Formula & Symmetry & Case & Theory & Remark & Result \\
\hline
amorphous S76Ta24 oxide & - & - & an ML model of a learned potential & - & mass density ρ$_{m}$ 3.84 g/cm^3 \\
Na$_{3}$PtMg$_{2}$Sn$_{3}$(101) surface & No. 62 & - & ML-r2SCAN & - & vacuum work function 3.07 eV \\
c-boron nitride & - & S on the N site (S$_\text{N}$) & an ML model of the study of a defect (r2SCAN+rVV10, against HSE06's band edges, with one trapped carrier's self-interaction removed) & further charges may be stable & defect formation energy for a midgap Fermi level, minimized over the allowed atomic chemical potentials 4.54 eV \\
Al(111) in contact with orthorhombic perovskite-structured NaTaO$_{3}$(001) & - & - & ML-r2SCAN+rVV10 with HSE06 band edges & - & electron barrier height -0.05 eV \\
Ba$_{2}$Cu$_{3}$Sn$_{5}$ & No. 72 & - & ML-r2SCAN & - & intraband plasma frequency 3.67 eV \\
amorphous Sr94B6 oxide & - & - & ML-r2SCAN+rVV10 & a learned potential made the glass & formation energy relative to the pure elements -2.86 eV per atom \\
a-Ga$_{0.59}$Si$_{0.41}$O$_{0.682}$N$_{0.682}$ & - & - & ML-r2SCAN & a learned potential made the glass & static relative permittivity ε$_{r}$ 10.2 \\
Ga4Sb3As & P-43m & O on Sb's site, in the growth that favours it most & ML-r2SCAN+rVV10 with HSE06 band edges & further charges may be stable & formation energy (E$_{F}$ = E$_{g}$/2) 2.54 eV \\
CaMg5S6 & C2/m & - & ML-evGW0 & - & predicted bandgap 4.95 eV \\
Hg$_{3}$In$_{2}$Te$_{6}$ & No. 146 & neutral Te-site vacancy (V$_\text{Te}$), in the tellurium-rich limit & ML-r2SCAN+rVV10 & - & formation energy 1.32 eV \\
SrZnCr(AsO$_{4}$)$_{2}$(01$\bar{1}$) surface & No. 2 & from the bulk band edges & ML-HSE06 & - & VBM depth below vacuum 5.81 eV \\
amorphous Fe$_{66}$Ti$_{21}$P$_{13}$ alloy & - & - & ML-r2SCAN & a learned potential made the glass & material density 6.60 g/cm^3 \\
junction between In$_{0.75}$Al$_{0.25}$As and Al$_{0.3125}$Ga$_{0.6875}$Sb (substrate: GaSb(001)) & - & - & ML-HSE06 with spin–orbit coupling & this method failed a lab check & valence-band edge of In$_{0.75}$Al$_{0.25}$As above that of Al$_{0.3125}$Ga$_{0.6875}$Sb -0.51 eV \\
CuAu$_{3}$(111)/TmOI(001) stack & - & - & ML-r2SCAN+rVV10 with HSE06 band edges & this method failed a lab check; 4f levels left out & electron barrier height 1.77 eV \\
SrY$_{2}$Ag$_{3}$ & No. 123 & - & ML-r2SCAN & - & shear modulus G 23.2 GPa \\
amorphous Mg54As34Al6Ta6 oxide & - & - & ML-HSE06 & a learned potential made the glass & predicted bandgap with tail states 4.79 eV \\